README: all listed values are machine-learned estimates of what the stated method would give and should not be cited as calculations or measurements. Some random noise has been added.

In this work, the binding energy (positive if they attract) (between neutral defects) for a silver dopant on a beryllium site complexed with a zinc dopant on a beryllium site in wurtzite BeO at the estimated HSE06 hybrid DFT level is about 0.77 eV.
System: Pb(111)/Ti-terminated Ti$_5$Si$_3$(10$\bar{1}$1) with 10.7 atoms/nm² of carbon between film and substrate (remark: this method has passed no lab check, and failed one on pairs that react); functional: estimated r²SCAN+rVV10; work of separation (relaxed, with the impurity staying on whichever surface gives the lower energy): 0.9 J/m^2.
Based on estimated r²SCAN+rVV10, the relaxed adhesion energy (work per area to split the interface, minimized over which surface keeps the impurity) for Sb(0001) deposited over sulfur at a dose of 1.8e14 cm^-2 on GaN(11$\bar{2}$0) (remark: this method failed its lab check) is estimated at 0.49 J/m^2.
We report the estimated r2SCAN meta-GGA best-site segregation energy for gallium at a site normally held by Si sitting between the SrSi (relaxed from COD 1538529) film and the Si(110) surface (remark: an idealized interface) as -0.7 eV.
In the estimated HSE06 hybrid DFT description of the niobium interstitial held at a dopant-vacancy complex of composition Ga3V in Si (remark: all defects neutral), the stepwise interstitial binding energy is 1.88 eV.
